At the ML-DFT (r2SCAN) level, Ca3LaIn16Ni3 [P4/mmm] shows a colour CIELAB (L*) of 87.3.
According to ML-DFT (r2SCAN), hexagonal Mg15Si [No. 187] has a colour CIELAB (L*) of 94.8.
According to ML-DFT (r2SCAN), CaCu4Au8 [I4/mmm] has a colour CIELAB (L*) of 82.7.
According to ML-DFT (r2SCAN), hexagonal AlTaHf2B8 [No. 191] has a colour CIELAB (L*) of 77.9.
According to ML-DFT (r2SCAN), orthorhombic In2Hf5B8 [No. 71] has a colour CIELAB (L*) of 76.3.
At the ML-DFT (r2SCAN) level, rhombohedral CoInZn6Ba2 [No. 166] shows a colour CIELAB (L*) of 79.5.
At the ML-DFT (r2SCAN) level, triclinic Cr2Nb8Te3S3 [No. 1] shows a colour CIELAB (L*) of 76.7.
At the ML-DFT (r2SCAN) level, orthorhombic Sn2Sb [No. 63] shows a colour CIELAB (L*) of 93.8.
At the ML-DFT (r2SCAN) level, monoclinic Pt2ZnAu5 [No. 12] shows a colour CIELAB (L*) of 81.8.
At the ML-r2SCAN+rVV10 level, monoclinic SnY6Sb2Se3 [No. 12] shows a colour CIELAB (L*) of 64.1.
At the ML-DFT (r2SCAN) level, tetragonal Ag2Rh [No. 139] shows a colour CIELAB (L*) of 85.9.
At the ML-DFT (r2SCAN) level, TiOs4Pd [F-43m] shows a colour CIELAB (L*) of 85.6.
According to ML-DFT (r2SCAN), tetragonal Pd2Zr [No. 139] has a colour CIELAB (L*) of 69.2.
At the ML-DFT (r2SCAN) level, ScIn2Ir [Cmcm] shows a colour CIELAB (L*) of 77.1.
At the ML-r2SCAN+rVV10 level, cubic HgPdPr4 [No. 216] shows a colour CIELAB (L*) of 81.8.
According to ML-DFT (r2SCAN), Sc2ZnPt [P4/mmm] has a colour CIELAB (L*) of 73.9.
At the ML-DFT (r2SCAN) level, rhombohedral FeZr2N [No. 166] shows a colour CIELAB (L*) of 76.8.
At the ML-DFT (r2SCAN) level, tetragonal Pb4Hg3PdLa2 [No. 115] shows a colour CIELAB (L*) of 81.3.
According to ML-DFT (r2SCAN), rhombohedral AgPt2Mg4 [No. 166] has a colour CIELAB (L*) of 87.3.
According to ML-DFT (r2SCAN), hexagonal Zr3SiC2 [No. 194] has a colour CIELAB (L*) of 77.5.
At the ML-DFT (r2SCAN) level, cubic AgCoLa4 [No. 216] shows a colour CIELAB (L*) of 84.1.
According to ML-DFT (r2SCAN), MgAu2Ga [Fm-3m] has a colour CIELAB (L*) of 91.5.
According to ML-DFT (r2SCAN), tetragonal Nb5B2P [No. 140] has a colour CIELAB (L*) of 77.0.
At the ML-DFT (r2SCAN) level, tetragonal Ag2RhCa3 [No. 123] shows a colour CIELAB (L*) of 85.6.